Approximate values from a learned model:

Cs$_{2}$NaGdF$_{6}$ (cesium sodium gadolinium fluoride) in #225, antisite Na on the F sublattice; ML-HSE06 hybrid DFT (remark: further charges may be stable); acceptor level (-/0) above E$_{v}$: 8.00 eV